Surrogate-model predictions

{"compound": "alpha-quartz silicon(IV) oxide", "system": "N_i-Cu_i complex", "method": "estimated HSE06", "E_bind (Cu_i^+ + N_i^- ⇌ (Cu_i-N_i)^0, energy cost of separating the pair) [eV]": 2.11}
{"compound": "ceria (CeO2)", "space_group": "Fm-3m", "system": "Mg on Ce's site next to Sn on Ce's site", "method": "ML-estimated HSE06", "E_bind (Mg_Ce^2- + Sn_Ce^0 ⇌ (Mg_Ce-Sn_Ce)^2-, energy cost of separating the pair) [eV]": 0.31}
{"compound": "wurtzite zinc monoxide", "space_group": "P63mc, no. 186", "system": "Sc_Zn-Ga_O complex", "method": "surrogate HSE06", "E_bind (Fermi energy at the conduction band edge, energy cost of separating the pair) [eV]": 0.78}
{"compound": "zinc blende cadmium(II) telluride", "space_group": "F-43m, no. 216", "system": "C–vacancy pair moving on the Te sublattice, charge state 0", "method": "ML-HSE06", "migration barrier [eV]": 1.71}
{"compound": "diamond cubic elemental silicon", "system": "W_Si-C_Si complex", "method": "estimated HSE06", "E_bind (C_Si^0 + W_Si^2+ ⇌ (C_Si-W_Si)^2+, energy cost of separating the pair) [eV]": -0.2}
{"compound": "dicopper oxide (Cu2O)", "space_group": "Pn-3m, no. 224", "system": "Vac_Cu-In_Cu complex", "method": "surrogate HSE06", "remark": "shallow levels aren't counted", "acceptor ionization energy (0/-) [eV]": 1.87}
{"compound": "bixbyite indium sesquioxide", "system": "vanadium interstitial complexed with a Ga substitutional on In", "method": "ML-estimated HSE06", "E_bind (Ga_In^0 + vanadium_i^3+ ⇌ (Ga_In-vanadium_i)^3+, energy cost of separating the pair) [eV]": 0.55}
{"compound": "baddeleyite (zirconium oxide)", "system": "Si_Zr-Ba_Zr complex", "method": "surrogate HSE06", "E_bind (Fermi level at the host's own trapped hole's level, energy cost of separating the pair) [eV]": 0.96}